Output of a DFT surrogate (not simulated directly).

ML-r2SCAN+U run on pseudobrookite O5Sc2Ti finished: predicted band gap = 3.73 eV
ML-DFT (r2SCAN) run on PaCuC [P42/mmc] finished: predicted band gap = 0.00 eV
ML-DFT (r2SCAN) run on Al6Au6Cd3Ga5Sr2 [P4/nmm] finished: predicted band gap = 0.00 eV
ML-DFT (r2SCAN) run on RuSb3Sr3 [Pmmm] finished: predicted band gap = 0.00 eV
ML-DFT (r2SCAN) run on Dy2O7Pd2 [I-42m] (remark: 4f levels left out) finished: predicted band gap = 1.02 eV
ML-r2SCAN+rVV10 run on ordered Al2.25In0.75TlTe5 [Cmcm] finished: predicted band gap = 1.52 eV
ML-DFT (r2SCAN) run on Ag11Ca4LaYZn [P4mm] finished: predicted band gap = 0.00 eV
ML-DFT (r2SCAN) run on CrIn5O12Zr2 [R3] finished: predicted band gap = 1.74 eV